Within ML-HSE06, vanadia in No. 62 is found to have an estimated band-gap energy of 3.49 eV.

Within ML-r2SCAN, the cadmium thorium vanadium oxide CdThV$_2$O$_8$ in No. 119 (remark: without LO-TO splitting) is found to have a highest phonon wavenumber at q = 0 (without LO–TO splitting) of 916 cm⁻¹.

BiCaNO$_{12}$Sr$_3$ in No. 4 was studied in ML-r2SCAN, where its effective mass of holes equals 13.9 m_0.

Within ML-r2SCAN+rVV10, a-P$_{86}$La$_{14}$ (remark: a learned potential made the glass) is found to have an energy of formation from the elements of -0.48 eV atom⁻¹.

the GaSb$_{0.3125}$As$_{0.6875}$/In$_{0.1875}$Al$_{0.8125}$As$_{0.75}$Sb$_{0.25}$ heterojunction, strained to In$_{0.375}$Ga$_{0.625}$P (001) was studied in ML-HSE06 + spin-orbit coupling (remark: this method failed a lab check), where its E$_v$(first layer) - E$_v$(second layer) equals 0.42 eV.

Within ML-r2SCAN, the scandium copper zinc phosphide ScCuZnP$_2$ in No. 156 is found to have an enthalpy of formation of -0.79 eV atom⁻¹.

the Hf-Nb compound Hf$_5$Nb$_3$ in No. 166 was studied in ML-r2SCAN+rVV10, where its bulk modulus B equals 126 GPa.

the PtTe/single-layer WSe$_2$ contact was studied in ML-r2SCAN+rVV10, where its work of adhesion W$_{adh}$ for rigid separation equals 0.33 J m-2.